Surrogate-model predictions for materials that may not exist (not calculations)

With ML-HSE06, we obtain for the (10-11) surface plane of CdRhF6 (R-3, #148) (from the bulk band edges) an ionization energy of 9.35 eV.
With ML-HSE06, we obtain for the (201) surface plane of Hf2Zr4N6O3 (C2/m, #12) (from the bulk band edges) an ionization energy of 6.11 eV.
Calculations on the (001) surface of TlFeAlF6 (C2) (from the bulk band edges) with ML-r²SCAN yield an ionization energy of 4.40 eV.
Calculations on the (10-10) surface plane of La3AgGeS7 (P63, #173) (from the bulk band edges) with ML-r²SCAN yield an ionization energy of 5.57 eV.
Calculations on the (11-1) surface of CaS2O5 (C2/c) (from the bulk band edges) with ML-r²SCAN yield an ionization energy of 6.70 eV.
Calculations on the (001) surface plane of HfSn2S4 (Pnma, #62) (from the bulk band edges) with ML-HSE06 yield an ionization energy of 5.48 eV.
Calculations on the (10-14) surface plane of Ba2NdSbO6 (R-3, #148) (from the bulk band edges) with ML-HSE06 (remark: 4f levels left out) yield an ionization energy of 6.77 eV.
With ML-HSE06, we obtain for the (100) surface plane of GaBiTeO6 (P42nm, #102) (from the bulk band edges) an ionization energy of 7.84 eV.
Calculations on the (120) surface of Sr(OLi)2·Li2O (Pmc21) (from the bulk band edges) with ML-HSE06 yield an ionization energy of 4.61 eV.
Calculations on the (100) surface plane of Ca2GeSe3 (Immm, #71) (from the bulk band edges) with ML-r²SCAN+rVV10 yield an ionization energy of 4.60 eV.
With ML-HSE06, we obtain for the (001) surface of TlY3S6 (P21/m) (from the bulk band edges) an ionization energy of 5.88 eV.
Calculations on the (001) surface plane of Tl4ThTe4 (C2/m, #12) (from the bulk band edges) with ML-HSE06 yield an ionization energy of 4.49 eV.
Calculations on the (010) surface plane of MgHg2S3 (Cmc21, #36) (from the bulk band edges) with ML-HSE06 yield an ionization energy of 6.67 eV.
With ML-HSE06, we obtain for the (11-3) surface plane of Y(OH)Se (P21, #4) (from the bulk band edges) an ionization energy of 5.65 eV.
Calculations on the (10-12) surface of LaSc(PO4)2 (P-3m1) (from the bulk band edges) with ML-HSE06 yield an ionization energy of 8.52 eV.
Calculations on the (1-20) surface plane of alpha-Dy2Si2O7 (from the bulk band edges) with ML-r²SCAN (remark: 4f levels left out) yield an ionization energy of 7.45 eV.